Estimated by a model fitted to DFT

ML-r2SCAN+rVV10 gives I4/m Ti5Te4(100) on I41/amd YSi2(101) a work of interfacial separation of 0.88 J/m2.
ML-r2SCAN+rVV10 predicts that rhombohedral KTbS<sub>2</sub>(10-14) grown on rhombohedral Cs<sub>2</sub>O(10-14) has a work of interfacial separation of 0.7 J/m2.
ML-r2SCAN+rVV10 predicts that Fm-3m Pb(100) on Im-3 IrP3(100) (remark: this method failed a lab check: work of separation) has a work of interfacial separation of 1.01 J/m2.
ML-r2SCAN+rVV10 gives hexagonal Zn(0001) grown on hexagonal Hf(10-11) a work of interfacial separation of 2.94 J/m2.
ML-r2SCAN+rVV10 predicts that hexagonal VP(10-10) grown on hexagonal NbN(10-10) has a work of interfacial separation of 1.46 J/m2.
ML-r2SCAN+rVV10 gives Pt<sub>3</sub>Sn(111) on a TaN-ended Ta<sub>2</sub>N(−12−11) (ε-Fe2N structure) substrate (remark: this method has passed no lab check, and failed one on pairs that react) a work of separation (WoS) of 3.87 J/m2.
ML-r2SCAN+rVV10 predicts that cubic BaMoO<sub>3</sub>(111) grown on fcc Ag(110) has a work of interfacial separation of 1.82 J/m2.
ML-r2SCAN+rVV10 gives Ce(111) on a Ta<sub>2</sub>O<sub>5</sub>(110) (B-type pentoxide structure) substrate (remark: this method failed a lab check: a work of adhesion's change between two substrates) a work of separation (WoS) of 2.37 J/m2.
ML-r2SCAN+rVV10 gives hexagonal PdTe(10-10) grown on rhombohedral HgIn(01-12) a work of interfacial separation of 1.12 J/m2.
ML-r2SCAN+rVV10 predicts that oP<sub>10</sub>-CrB<sub>4</sub>(001) grown on trigonal Ti<sub>2</sub>O(0001) has a work of interfacial separation of 5.36 J/m2.
ML-r2SCAN+rVV10 gives cubic Sc<sub>3</sub>InN(100) grown on tetragonal VNi<sub>3</sub>(101) a work of interfacial separation of 4.07 J/m2.
ML-r2SCAN+rVV10 gives tetragonal W<sub>2</sub>B(001) grown on tetragonal FePt(001) a work of interfacial separation of 6.6 J/m2.
ML-r2SCAN+rVV10 gives monoclinic TaTe<sub>2</sub>(20-1) grown on rhombohedral Bi<sub>2</sub>Se<sub>3</sub>(0001) (remark: this method failed a lab check: work of separation) a work of interfacial separation of 0.27 J/m2.
ML-r2SCAN+rVV10 predicts that cubic Xe(100) grown on orthorhombic Bi<sub>2</sub>GeO<sub>5</sub>(110) has a work of interfacial separation of 0.17 J/m2.
ML-r2SCAN+rVV10 predicts that Td-TaIrTe<sub>4</sub>(001) grown on fcc Ni(111) has a work of interfacial separation of 1.63 J/m2.
ML-r2SCAN+rVV10 gives F-43m InP(100) on F-43m BN(100) a work of interfacial separation of 2.21 J/m2.